# Approximate values from a learned model for known or invented materials (not calculations)

ML-r2SCAN with HSE06 band edges gives a FeGe/ZnO (10-10) stack (remark: this method failed a lab check) a barrier height Φ_Bp of 2.50 eV.

ML-r2SCAN with HSE06 band edges predicts that a Hf/SiGe (100) stack (remark: this method failed a lab check) has a barrier height Φ_Bp of 0.58 eV.

ML-r2SCAN with HSE06 band edges predicts that an Au3Cu/3C-SiC (110) stack (remark: this method failed a lab check) has a barrier height Φ_Bp of 1.66 eV.

ML-r2SCAN with HSE06 band edges predicts that a TiPt8/3C-SiC (110) stack (remark: this method failed a lab check) has a barrier height Φ_Bp of 1.56 eV.

ML-r2SCAN with HSE06 band edges predicts that YAu on InGaP2(001) (remark: this method failed a lab check) has a barrier height Φ_Bp of 1.21 eV.

ML-r2SCAN with HSE06 band edges gives a TaTe2/diamond (111) stack (remark: this method failed a lab check) a barrier height Φ_Bp of 1.44 eV.

ML-r2SCAN with HSE06 band edges predicts that Ti4P3 on Ga2AsP(001) (remark: this method failed a lab check) has a barrier height Φ_Bp of 0.79 eV.

ML-r2SCAN with HSE06 band edges predicts that a TaV2/AlGaSb2 (001) stack (remark: this method failed a lab check) has a barrier height Φ_Bp of 0.28 eV.

ML-r2SCAN with HSE06 band edges gives a TiZn3/GaN (000-1) stack (remark: this method failed a lab check) a barrier height Φ_Bp of 2.40 eV.

ML-r2SCAN with HSE06 band edges gives a ScPd/O-terminated diamond (100) stack (remark: this method failed a lab check) a barrier height Φ_Bp of 1.75 eV.

ML-r2SCAN with HSE06 band edges gives a Mo3Ga/GaP (110) stack (remark: this method failed a lab check) a barrier height Φ_Bp of 1.08 eV.

ML-r2SCAN with HSE06 band edges predicts that a Nb3Ga2/H-terminated diamond (110) stack (remark: this method failed a lab check) has a barrier height Φ_Bp of 0.38 eV.

ML-r2SCAN with HSE06 band edges predicts that a ScB12/6H-SiC (0001) stack (remark: this method failed a lab check) has a barrier height Φ_Bp of 1.91 eV.

ML-r2SCAN with HSE06 band edges predicts that a Rh2Si/AlGaN2 (10-10) stack (remark: this method failed a lab check) has a barrier height Φ_Bp of 2.28 eV.

ML-r2SCAN with HSE06 band edges predicts that VPd3 on AlGaN2(000-1) (remark: this method failed a lab check) has a barrier height Φ_Bp of 1.99 eV.

ML-r2SCAN with HSE06 band edges gives a RhTe2/GaAs (100) stack (remark: this method failed a lab check) a barrier height Φ_Bp of 0.42 eV.